A fitted model's guesses for possibly hypothetical materials (not calculations):

formula & space group & method & remark & result \\
\hline
Nb6C5 on AlGaSb2(110) & - & ML-r2SCAN with HSE06 band edges & this method failed a lab check & Schottky barrier Φ$_{n}$ 0.35 eV \\
Y$_{5}$Ni$_{2}$Al$_{3}$ & Cmcm & ML-GGA-PBEsol & - & ρ(300 K) 140 micro-ohm cm \\